# Values estimated by a neural network for possibly hypothetical materials

ML-DFT-r2SCAN run on tetragonal YCa4Rh5 (P4/mmm) finished: plasma frequency = 5.67 eV
ML-DFT-r2SCAN run on hexagonal ScNbRh6 (P-62m) finished: bulk modulus = 237 GPa
ML-r2SCAN+rVV10 run on hexagonal CsW3Te3 (P6_3/m) finished: bulk modulus = 35.9 GPa
ML-r2SCAN+rVV10 run on monoclinic Tl3Bi2ScS6 (C2/m) finished: estimated band gap = 1.07 eV
an ML model of the study of adsorption in HSE06 (starting from r2SCAN's structures) run on rhombohedral Lu3YC3(11-20) slab (R3c) finished: adsorption energy E_ads of S at the HSE06 level = -3.31 eV
ML-r2SCAN+rVV10 with HSE06 band edges run on Cu(111) on ZnTiO3(0001) (ilmenite structure) finished: electron Schottky barrier = 2.17 eV
ML-HSE06+SOC run on ZnS/Zn0.75Mg0.25S0.5625Se0.4375 heterostructure on Al0.5Ga0.5P(001) (remark: this method failed a lab check) finished: Ec(Zn0.75Mg0.25S0.5625Se0.4375) - Ec(ZnS) = -0.06 eV
ML-DFT-r2SCAN run on tetragonal La2Pt2Zn (P4/mbm) finished: plasma energy ħω_p (r2SCAN) = 3.86 eV
ML-DFT-r2SCAN run on TiNb3P4Ge4 (P-43m) finished: estimated band gap = 0.00 eV
ML-r2SCAN+rVV10 with HSE06 band edges run on HgCdTe2 (001) [zincblende (100)] on hexagonal MoTe2 (0001), fit 2 finished: Ev(HgCdTe2) - Ev(MoTe2) = 0.22 eV
ML-DFT-HSE06 run on monoclinic RaZn2(AsO4)2 (P2_1/c), As vacancy (remark: further charges may be stable) finished: (0/+) thermodynamic transition level above the valence band edge = 2.39 eV
ML-DFT-r2SCAN run on tetragonal CaLa3Ga2(103) slab (P4/nmm) finished: E_vac − EF = 2.97 eV
ML-r2SCAN+rVV10 run on a-Sc–Si–O (21 at.% Sc, 15.8 at.% Si and 63.2 at.% O) (remark: a learned potential made the glass) finished: E = 100 GPa
ML-DFT-r2SCAN run on Ca3Cu3Ag (C2/m) finished: estimated band gap = 0.00 eV
ML-RPBE run on tetragonal Ti3Na2(110) slab (P4/mbm) finished: E_ads(C) from RPBE = 1.63 eV
ML-r2SCAN with HSE06's shift run on amorphous Hf67Ti17Mg16 oxide (remark: a learned potential made the glass; this method failed a lab check) finished: estimated Eg (Tauc) = 4.37 eV
ML-DFT-r2SCAN run on Sc2Zn3Si (Pmc21), (001) surface finished: γ_surf = 1.51 J m⁻²
ML-r2SCAN+rVV10 with HSE06 band edges run on Hf3Ge2 (110) on Bi2Te2Se (0001) (remark: this method failed a lab check) finished: electron Schottky barrier = -0.57 eV
ML-r2SCAN+rVV10 with HSE06 band edges run on MgAl2C2 (0001) on InGaSb2 (100) [zincblende (110)] finished: Ev(MgAl2C2) - Ev(InGaSb2) = -0.45 eV
ML-HSE06, on the structure from r2SCANh run on cubic Ti4Nb2O13 (I-43m) finished: optical dielectric constant ε∞ calculated with HSE06 = 5.07
ML-DFT-r2SCAN run on trigonal NaLi3Ge2S6 (P-3m1) (remark: without LO-TO splitting) finished: top zone-centre optical mode = 409 1/cm
ML-DFT-r2SCAN run on Na5Ca2Ta2Cu2As3P4 (Cc) finished: average linear thermal expansion coefficient at room temperature = 16.4 ppm/°C
ML-r2SCAN+rVV10 run on orthorhombic ZrTi4GeN4(011) slab (Immm) finished: E_vac − EF = 3.46 eV
ML-r2SCAN+rVV10 run on NdTe3 (Cmcm), Nd and Te on each other's sites, charge: 0 finished: energy required to interchange two atoms on nearby lattice sites = 2.07 eV
ML-r2SCAN+rVV10 run on tetragonal RbSc2SbTe2(001) slab (P-4m2) finished: γ_surf = 0.36 J m⁻²
ML-r2SCAN+rVV10 run on rhombohedral FrCuZnSe2 (R3) finished: mh* = 1.30 m0
ML-r2SCAN+rVV10 run on monolayer WS2/Cd (10-10) interface finished: unrelaxed separation energy per unit area = 0.40 J m⁻²
ML-r2SCAN+rVV10 run on Mg2InNbN4 (I-42m), (102) surface finished: ionisation energy = 4.40 eV
ML-DFT-HSE06 run on a-Si–Al–O–N (20.5 at.% Si, 19 at.% Al, 42.3 at.% O and 18.1 at.% N) (remark: a learned potential made the glass) finished: estimated electronic gap counting tail states = 4.50 eV
ML-DFT-r2SCAN run on hexagonal CuSn (P6_3/mmc), neutral Sn vacancy, Sn-rich conditions finished: E_f = 1.50 eV
ML-DFT-r2SCAN run on KZnAmWO6 (F-43m) finished: mh* = 8.9 m0
ML-RPBE run on monoclinic V2O5(100) slab (C2/c) finished: E_ads(H) from RPBE = -0.83 eV